# Machine-learning estimates for materials that may not exist

- Sc6PdCu5 (Cmmm): ML-DFT (r2SCAN) optical reflectivity R at 450 nm 28.3 %